compound & space group & system & method & remark & result \\
\hline
Ag & P63/mmc & dilute Cr solute & ML-DFT-r2SCAN & - & solution energy E$_{sol}$ (elemental solute reference) 0.75 eV \\
RbNdMo2O8 & Pbcn & Zr on Nd's site, in the growth that favours it most & ML-r²SCAN with HSE06 band edges & further charges may be stable & formation energy with the Fermi level at midgap -0.28 eV \\
cubic Ra(110)/rhombohedral Sb$_{2}$Te$_{2}$Se(0001) & - & - & ML-r²SCAN+rVV10 with HSE06 band edges & this method failed a lab check & Φ$_{Bn}$ -0.35 eV \\
In$_{x}$Ga$_{1-x}$Sb (x = 0.4375)/Al$_{0.5}$Ga$_{0.5}$As$_{0.125}$Sb$_{0.875}$, coherently strained to (001)-oriented Al$_{0.8125}$Ga$_{0.1875}$Sb & - & - & ML-HSE06 with spin–orbit coupling & this method failed a lab check & valence-band offset (In$_{0.4375}$Ga$_{0.5625}$Sb minus Al$_{0.5}$Ga$_{0.5}$As$_{0.125}$Sb$_{0.875}$) 0.35 eV \\
rhombohedral FrNb$_{2}$SeI$_{3}$Cl$_{6}$ & R$\bar{3}$m, #166 & - & ML-r²SCAN+rVV10 & - & valence-band hole effective mass 3.3 m0 \\
rock salt-type TiN(001)/CoAl(110) interface & - & - & ML-r²SCAN+rVV10 & this method failed a lab check & work of separation W$_{sep}$ 2.13 J m⁻² \\
GeSiSe glass (atomic ratio Ge:Si:Se = 42:9:49) & - & - & ML-r²SCAN+D3 & a learned potential made the glass & formation energy per atom (ΔE$_{f}$) -0.14 eV/atom \\
Fr3(TeO3)At & P3 & - & ML-DFT-r2SCAN & without LO-TO splitting & maximum zone-center phonon frequency (no LO-TO splitting) 739 cm-1 \\
(Sn,Zr)O$_{x}$-inserted amorphous SiO$_{2}$/HfO$_{2}$ (inserted cations: 75% Sn, 25% Zr) & - & - & ML-DFT-r2SCAN & a learned potential made the glass; this method failed a lab check; the HfO2 is largely crystalline & gate threshold voltage shift -0.057 V \\
ML Bi$_{2}$Te$_{3}$/Td-MoTe$_{2}$ interface & - & - & ML-r²SCAN+rVV10 with HSE06 band edges & this method failed a lab check & Φ$_{Bn}$ -0.20 eV \\
In0.5625Al0.1875Ga0.25As/In0.25Ga0.75As0.75Sb0.25 on InP(001) & - & - & ML-HSE06 with spin–orbit coupling & this method failed a lab check & valence-band offset (In$_{0.5625}$Al$_{0.1875}$Ga$_{0.25}$As minus In$_{0.25}$Ga$_{0.75}$As$_{0.75}$Sb$_{0.25}$) -0.36 eV \\
trigonal CaZn$_{2}$P$_{2}$(10$\bar{1}$1) on tetragonal CuAlS$_{2}$(110) & - & - & ML-r²SCAN+rVV10 with HSE06 band edges & - & valence-band offset (CaZn$_{2}$P$_{2}$ minus CuAlS$_{2}$) 1.02 eV \\
InAs/Al$_{0.125}$Ga$_{0.875}$As$_{0.125}$Sb$_{0.875}$, coherently strained to (001)-oriented InAs & - & - & ML-HSE06 with spin–orbit coupling & this method failed a lab check & conduction-band offset (Al$_{0.125}$Ga$_{0.875}$As$_{0.125}$Sb$_{0.875}$ minus InAs) 0.85 eV \\
monoclinic Sr$_{2}$Ca$_{2}$GeO$_{5}$ & P2$_{1}$, #4 & - & ML-r²SCAN+rVV10 & - & E$_{form}$ -2.81 eV/atom \\
monoclinic Mg$_{3}$SiPN$_{5}$ & P2$_{1}$/c, #14 & - & ML-r²SCAN+rVV10 & - & m$_{e}$* 0.43 m0 \\
trigonal CaBe$_{2}$Sb$_{2}$ & P$\bar{3}$m1, #164 & (0001) surface & ML-r²SCAN+rVV10 & - & E$_{vac}$ − E$_{VBM}$ 4.62 eV \\
Sr6Bi2Ga12O27 & R3 & - & ML-DFT-r2SCAN & - & ε$_{∞}$ (r2SCAN) 3.49 \\
(010) TiFrH₄Cl₉ surface & No. 9 & from the bulk band edges & ML-r²SCAN+rVV10 & - & E$_{vac}$ − E$_{VBM}$ 7.65 eV \\
P-3m1 MgCl2(0001) on I41/amd WB(112) & - & - & ML-r²SCAN+rVV10 & this method failed a lab check & work of separation W$_{sep}$ 0.33 J m⁻² \\
orthorhombic PdSe$_{2}$(001)/orthorhombic Sb$_{2}$S$_{3}$(101) interface & - & - & ML-r²SCAN+rVV10 & this method failed a lab check & work of separation W$_{sep}$ 0.26 J m⁻² \\
TiPt$_{8}$/InP(110) Schottky junction & - & - & ML-r²SCAN with HSE06 band edges & this method failed a lab check & Φ$_{Bn}$ 0.34 eV \\
trigonal Sc$_{2}$CH$_{2}$ & P$\bar{3}$m1, #164 & - & ML-DFT-r2SCAN & - & bulk modulus B 121 GPa \\
Si–Sr–Mg–O–N glass (22.9 at.% Si, 17.6 at.% Sr, 3.5 at.% Mg, 33.5 at.% O and 22.4 at.% N) & - & - & ML-DFT-HSE06 & a learned potential made the glass & estimated band gap E$_{g}$ including band-tail states 3.70 eV \\
tetragonal CuNi$_{2}$Mn$_{3}$(PO$_{4}$)$_{6}$ & P4/mmm, #123 & - & ML-DFT-r2SCAN & - & E$_{form}$ -2.03 eV/atom \\
wurtzite-type GaN(11$\bar{2}$0)/Li(110) interface & - & - & ML-r²SCAN+rVV10 & this method failed a lab check & work of separation W$_{sep}$ 1.82 J m⁻² \\
BiVMoO7 & Pmmn & - & ML-DFT-HSE06 & - & electronic contribution to the dielectric constant 4.93 \\
tetragonal Mg$_{5}$Ni$_{4}$Ag & P4/mmm, #123 & (111) surface & ML-DFT-r2SCAN & - & E$_{surf}$ 1.34 J m⁻² \\
NiAl(110) on V-ended V3Si(001) (A15 structure) & - & - & ML-r²SCAN+rVV10 & this method failed a lab check & work of separation W$_{sep}$ 3.57 J m⁻² \\
orthorhombic Mg$_{3}$Zr$_{2}$In$_{3}$ & Pmmm, #47 & (103) surface & ML-DFT-r2SCAN & - & work function Φ 3.92 eV \\
ZnSbTeS glass (atomic ratio Zn:Sb:Te:S = 35:30:25:10) & - & - & ML-r²SCAN+rVV10 & a learned potential made the glass & formation energy per atom (E$_{form}$) -0.25 eV/atom \\
K4BeO3 & P-1 & - & ML-vdW-DF-cx & - & E$_{form}$ -1.64 eV/atom \\
rhombohedral Hf$_{2}$MnZn$_{3}$ & R$\bar{3}$m, #166 & - & ML-DFT-r2SCAN & - & bulk modulus B 116 GPa \\